Estimates, from a fitted model

For each compound: ML-estimated bulk modulus [gigapascals]; ML-estimated Debye temperature [K]; ML-estimated Young's modulus [GPa]; ML-estimated volume per atom [Å³]
LiCaH₃ = 43.1 752 111 9.83
Tm0.68Ba0.32Si2 = 74 360 119 20.2
YPTeO6 (P-1) = 80 375 99 13.23
Zn₂PbS₃ = 48.7 238 67 21.6
SrMoNi = 66 215 71 21.8
Sr₃HgSe₄ = 46.4 208 59 29.0
F₁₁K₃Sr₃Zn = 51 336 60 16.72
V0.03Nb0.97N = 298 471 404 10.50
HoRu₃C = 230 397 286 14.05
Na3CoSb6F23 = 28.2 238 31.3 15.52
Ba3Cd7 = 28.8 160 37.0 30.7
Co1.79Pt0.21 = 193 405 228 11.70
RbNiNbO₄ (Pnma) = 71 347 95 15.25
Ta₃O₄ = 226 418 276 11.83
Zn₂O₃ = 154 451 137 10.66
Ba₃SrZr₄AsF₂₁ = 47.9 294 63 15.01